Calculated results with some random noise added

Calculations on interstitial F next to interstitial F in InGaZnO4 (P2/m) (an ordered alloy) with approximate HSE06 (remark: F_i can rearrange into a lower defect) yield a complex binding energy with E_F at the valence band's top of 1.71 eV.
With approximate HSE06, we obtain for the 1NN complex of H at an interstitial site with a vacancy on the N sublattice in wurtzite AlN a binding energy for v_N(0) + H_i(-1) → v_N–H_i(-1) of 0.79 eV.
With approximate HSE06, we obtain for a vacancy of O next to a vacancy of O in monoclinic ZrO2 (P21/c) a defect-pair binding energy for v_O(+2) + v_O(+2) → v_O–v_O(+4) of -0.77 eV.
With approximate HSE06, we obtain for Al at a site normally held by B and substitutional Be on the B site on neighbouring sites in h-BN (P63/mmc) a E_B (neutral) of 0.97 eV.
Calculations on a nearest-neighbor pair of a Si atom at an interstitial site and Ge substituting for Si in silicon with approximate HSE06 yield a binding energy (attraction positive) for Ge_Si(0) + Si_i(0) → Ge_Si–Si_i(0) of 0.44 eV.
Calculations on a complex of C on the Al site and N at an O site in alpha-Al2O3 (R-3c) with approximate HSE06 (remark: C_Al–N_O(-6) can rearrange into a lower defect; C_Al–N_O(-6) has rearranged away from the named sites; some electrons of C_Al–N_O(-6) may be the host's own; C_Al–N_O(-6) may not be converged; the host may rearrange around C_Al–N_O(-6); the host may rearrange around C_Al(-3)) yield a complex binding energy with E_F at the conduction band's bottom of 0.04 eV.
Calculations on O on C's site next to a vacancy of Si in 3C-SiC with approximate HSE06 (remark: v_Si can rearrange into a lower defect) yield a reaction energy gain for O_C(+1) + v_Si(-1) → O_C–v_Si(0) of 4.14 eV.
With approximate HSE06, we obtain for a nearest-neighbor pair of a Nb atom occupying a Hf site and a La atom occupying a Hf site in monoclinic HfO2 (remark: the host may rearrange around La_Hf(+1)) a binding energy associated with La_Hf(+1) + Nb_Hf(+1) → La_Hf–Nb_Hf(+2) of 0.54 eV.
Calculations on the nearest-neighbour configuration of Hf occupying one In site and the Ga-on-In substitution in bixbyite In2O3 with approximate HSE06 yield a binding energy for all-neutral constituents of 0 eV.
Calculations on Mg on Hf's site next to Ta on Hf's site in HfZrO4 (Pc) (an ordered alloy) with approximate HSE06 (remark: the host may rearrange around Mg_Hf–Ta_Hf(+2); the host may rearrange around Mg_Hf(+1); a lower state of Mg_Hf(+1) may be missing) yield a fixed-charge binding energy (q = +2) of 0.16 eV.
With approximate HSE06, we obtain for Cu on Zn's site next to In on Zn's site in wurtzite ZnO a binding energy, neutral complex from neutral partners of -0.25 eV.
Calculations on phosphorus substituting for germanium beside arsenic at a germanium site in diamond-cubic Ge (Fd-3m) with approximate HSE06 yield a binding energy (positive if they attract) (between neutral defects) of 0.52 eV.
With approximate HSE06, we obtain for a nearest-neighbor pair of the germanium vacancy and arsenic at a germanium site in argutite (GeO2) (remark: the host may rearrange around As_Ge–v_Ge(0); As_Ge–v_Ge can rearrange into a lower defect; the host may rearrange around v_Ge(-1); v_Ge can rearrange into a lower defect) a binding energy (attraction positive) for As_Ge(+1) + v_Ge(-1) → As_Ge–v_Ge(0) of 1.34 eV.
With approximate HSE06, we obtain for O at a site normally held by C immediately neighbouring As at a site normally held by C in diamond a binding energy (attraction positive) for As_C(+1) + O_C(+1) → As_C–O_C(+2) of -0.58 eV.